Crystal & Space group & Method & E$_{form}$ [eV per atom] \\
\hline
Nb$_2$Li$_4$O$_9$ (niobium lithium oxide) & P$\bar{3}$c1, trigonal & ML-r2SCAN+U & -2.3 \\